Estimated by a model fitted to DFT

When a TaN(11$\bar{2}$0) (P$\bar{6}$2m)/TiO$_2$(100) (P4$_2$/mnm) stack is calculated with ML-r2SCAN+rVV10 (remark: this method failed a lab check: work of separation), the work of separation is 2.05 J m⁻².
We ran ML-r2SCAN+rVV10 on a cubic GaAs(110)/monoclinic Cu$_2$SnS$_3$(010) stack and found that its work of separation is 1.5 J m⁻².
When I4/mmm NbGa3(101) on Pnnm CaCl2(010) is calculated with ML-r2SCAN+rVV10 (remark: this method failed a lab check: work of separation), the work of separation is 0.6 J m⁻².
When a cubic PdAs$_2$(111)/hexagonal Re(0001) stack is calculated with ML-r2SCAN+rVV10, the work of separation is 3.29 J m⁻².
When a tetragonal Sn(100)/hexagonal NbN(10$\bar{1}$1) stack is calculated with ML-r2SCAN+rVV10, the work of separation is 2.74 J m⁻².
We ran ML-r2SCAN+rVV10 on a hexagonal Zn(0001)/cubic ScPdSb(100) stack (remark: this method failed a lab check: work of separation) and found that its work of separation is 1.47 J m⁻².
When an orthorhombic RuB$_2$(001)/cubic Pt(111) stack is calculated with ML-r2SCAN+rVV10, the work of separation is 4.81 J m⁻².
When an orthorhombic MoP$_2$(021)/cubic TaN(100) stack is calculated with ML-r2SCAN+rVV10, the work of separation is 2.41 J m⁻².
When a monoclinic TaSb$_2$(001)/monoclinic InTaO$_4$(110) stack is calculated with ML-r2SCAN+rVV10 (remark: this method failed a lab check: work of separation), the work of separation is 2.34 J m⁻².
When a cubic Fe(110)/orthorhombic Zr$_3$AlN(001) stack is calculated with ML-r2SCAN+rVV10, the work of separation is 3.84 J m⁻².
We ran ML-r2SCAN+rVV10 on an orthorhombic Cu$_2$HgSiSe$_4$(010)/trigonal SrMg$_2$As$_2$(10$\bar{1}$1) stack and found that its work of separation is 0.5 J m⁻².
We ran ML-r2SCAN+rVV10 on a cubic InTe(100)/monoclinic Ir$_4$Si$_5$(001) stack and found that its work of separation is 1.33 J m⁻².